Estimated by a model fitted to DFT

With ML-r²SCAN+rVV10, we obtain for FeSi-type PdGa (100) deposited on orthorhombic Cs$_{2}$P$_{3}$ (001) (remark: this method failed a lab check: work of separation) a work of separation W$_{sep}$ of 0.4 J/m2.
Calculations on face-centered cubic Ac (100) deposited on cubic GaAs (100) with ML-r²SCAN+rVV10 (remark: this method failed a lab check: work of separation) yield a work of separation W$_{sep}$ of 2.7 J/m2.
Calculations on orthorhombic PtSi (011) deposited on CrVO4-type InVO$_{4}$ (010) with ML-r²SCAN+rVV10 (remark: this method failed a lab check: work of separation) yield a work of separation W$_{sep}$ of 1.7 J/m2.
Calculations on trigonal SiTe$_{2}$ (01$\bar{1}$1) deposited on chalcopyrite AgAlTe$_{2}$ (110) with ML-r²SCAN+rVV10 (remark: this method failed a lab check: work of separation) yield a work of separation W$_{sep}$ of 0.2 J/m2.
Calculations on zircon-type HfSiO$_{4}$ (101) deposited on cubic SrF$_{2}$ (111) with ML-r²SCAN+rVV10 yield a work of separation W$_{sep}$ of 1 J/m2.
Calculations on Cu (111) (Fm-3m) deposited on Rb2PtCl6 (111) (Fm-3m) with ML-r²SCAN+rVV10 (remark: this method failed a lab check: work of separation) yield a work of separation W$_{sep}$ of 0.8 J/m2.
With ML-r²SCAN+rVV10, we obtain for P4/mmm TiAl(110) on P63/mmc Hf(0001) a work of separation W$_{sep}$ of 3.8 J/m2.
Calculations on P-3m1 SiTe2(0001) on R-3m AgScO2(01-12) with ML-r²SCAN+rVV10 (remark: this method failed a lab check: work of separation) yield a work of separation W$_{sep}$ of 0.4 J/m2.
With ML-r²SCAN+rVV10, we obtain for cubic Fe (110) deposited on rhombohedral MoB$_{2}$ (10$\bar{1}$4) a work of separation W$_{sep}$ of 4.1 J/m2.
With ML-r²SCAN+rVV10, we obtain for orthorhombic YSi (010) deposited on tetragonal Nb$_{4}$O$_{5}$ (201) a work of separation W$_{sep}$ of 1.7 J/m2.
Calculations on WC-type ZrTe (10$\bar{1}$1) deposited on cubic PrH$_{2}$ (111) with ML-r²SCAN+rVV10 yield a work of separation W$_{sep}$ of 1.6 J/m2.
Calculations on tetragonal Nb$_{4}$O$_{5}$ (101) deposited on cubic NbC (100) with ML-r²SCAN+rVV10 yield a work of separation W$_{sep}$ of 1.8 J/m2.
With ML-r²SCAN+rVV10, we obtain for C11b TaNi$_{2}$ (001) deposited on trigonal BaMg$_{2}$Bi$_{2}$ (0001) (remark: this method failed a lab check: work of separation) a work of separation W$_{sep}$ of 2 J/m2.
With ML-r²SCAN+rVV10, we obtain for P63/mmc Tm(0001) on I4/mmm Na2HgO2(001) (remark: this method failed a lab check: work of separation) a work of separation W$_{sep}$ of 2.7 J/m2.
With ML-r²SCAN+rVV10, we obtain for the Pb (111)–Li-terminated LiAlO$_{2}$ (101) interface (remark: this method failed a lab check: a work of adhesion's change between two substrates) a work of separation W$_{sep}$ of 0.4 J/m2.
With ML-r²SCAN+rVV10, we obtain for I4/mmm SrGa4(112) on Fm-3m GdSb(100) a work of separation W$_{sep}$ of 1.3 J/m2.